Machine-learning estimates, not calculations

{"formula": "baddeleyite-type HfO2", "case": "single Cr interstitial and Na on the Hf sublattice on neighbouring sites", "xc": "estimated HSE06", "remark": "shallow levels aren't counted", "+3/+1 level relative to the VBM [eV]": 0.79}